These calculated values have been blurred a little, so none is exact.

With approximate HSE06+SOC, the hole barrier from the first layer into the second for a Ge0.25Si0.75/Ge0.0625Si0.9375 heterostructure, strained to Si0.9375Ge0.0625 (001) is -0.05 eV.
The value we adopt for the approximate HSE06 metastable transition level above valence band (+3/+2) of a nearest-neighbor C_O–N_O pair in o-HfO2 (Pca2_1) is about 2.90 eV.
The approximate HSE06 value of the transition level above valence band (+1/0) for La on Hf's site next to W on Hf's site in monoclinic HfO2 (P21/c) is 2.44 eV.
Modelling C migration by the interstitial mechanism in MgO (Fm-3m, rock-salt, charge +4) with approximate r²SCAN, one finds that the migration barrier (in all three dimensions) is 2.61 eV.
Approximate r²SCAN+rVV10 with HSE06 band edges puts the hole barrier for the Ni3N(0001)/ScF3(110) interface (remark: this method failed a lab check: a barrier's change between two metals on one substrate) at about 6.62 eV.
